Within ML-r2SCAN and r2SCAN+rVV10, YbNiO4·3H2O (#186) is found to have a static dielectric constant of 9.2.

the orthorhombic NiGe(101)/monoclinic As2Te3(001) interface was studied in ML-r2SCAN+rVV10 (remark: this method failed a lab check), where its work of interfacial separation equals 1.40 J m⁻².

Within ML-RPBE, the (001) surface of YMg11In (C2/m) is found to have a DFT-RPBE adsorption energy E_ads of H of -0.30 eV.

Within ML-r2SCAN+rVV10, TaTeS glass (atomic ratio Ta:Te:S = 61:30:9) (remark: a learned potential made the glass) is found to have a mass per unit volume of 11.54 g cm⁻³.

Within ML-r2SCAN+rVV10, HgInCrS4 (I-4) is found to have an electron effective mass m* of 1.13 mₑ.

Within ML-r2SCAN+rVV10, Zr18Ta11Ti2.5O68.5 glass (remark: a learned potential made the glass) is found to have a mass per unit volume of 6.36 g cm⁻³.

Dilute-limit Fe incorporation in Al (#194) was studied in ML-DFT (r2SCAN), where its solution enthalpy referenced to the pure solute element equals -0.31 eV.

the tetragonal HfH2(101)/L12 ThRh3(110) interface was studied in ML-r2SCAN+rVV10 (remark: this method failed a lab check), where its work of interfacial separation equals 3.89 J m⁻².

Ge5Te6 (#166) was studied in ML-r2SCAN+D4, where its estimated band gap equals 0.00 eV.

Within ML-DFT (r2SCAN), PdSbO4 (I41md) is found to have an estimated band gap of 0.00 eV.

Within ML-r2SCAN+rVV10, the (101) surface of Tl2Sn2O3 (C2/c) is found to have an ionization energy of 4.43 eV.

Sr2YRuO6 (#148) was studied in ML-DFT (r2SCAN), where its formation energy from the elements equals -2.73 eV/atom.

an orthorhombic TiGe2(111) contact on rhombohedral Sr3P2O8(0001) was studied in ML-r2SCAN+rVV10 with HSE06 band edges (remark: this method failed a lab check), where its electron Schottky barrier equals 5.21 eV.

Within ML-DFT (r2SCAN), LaV7O19 (#1) (temperature: 300) is found to have a lattice contribution to the thermal conductivity at 300 K (directional average, single isotope per element, r2SCAN + BTE) of 1.40 W m⁻¹ K⁻¹.

Within ML-DFT (r2SCAN), a ZrRuSi/ZnTe(110) Schottky junction is found to have an interfacial energy of 0.94 J m⁻².

Within ML-DFT (r2SCAN), indium in gold at 600 K is found to have a grain boundary segregation free energy of -0.25 eV.